A fitted model's guesses (not first-principles results):

When a neutral Sc vacancy in BiScO3 [R3c] (Sc-rich) is calculated with ML-r2SCAN, the formation energy is 12.00 eV.
When Al0.4375Ga0.5625Sb/In0.25Al0.75As0.375Sb0.625 on GaSb(110) is calculated with ML-HSE06 + spin-orbit coupling (remark: this method failed a lab check), the valence band step from In0.25Al0.75As0.375Sb0.625 to Al0.4375Ga0.5625Sb is 0.33 eV.
When the β-(AlxGa1−x)2O3 (x = 0.375)/β-Al1.5In0.25Ga0.25O3 interface grown on β-AlGaO3(−201) is calculated with an ML model of a dielectric-dependent hybrid + spin-orbit coupling (remark: this method failed a lab check), the conduction band step from β-Al0.75Ga1.25O3 to β-Al1.5In0.25Ga0.25O3 is 0.38 eV.
We ran ML-r2SCAN on Mg7GeN6 [Ibam] and found that its high-frequency dielectric constant ε∞ is 5.00.